A fitted model's guesses for real and hypothetical materials.

According to ML-r2SCAN, the (100) facet of ZrTe4Ir7Pt14 [No. 216] has a r2SCAN-calculated sulfur adsorption energy ΔE_S of -0.92 eV.